Rb₃Ca₂PaS₆ (P6₃)
functional: ML-r2SCAN+rVV10
hole mass: 3.4 m_e

Ca3NiRhO6 (R-3c)
functional: ML-HSE06 hybrid DFT
hole mass: 2.38 m_e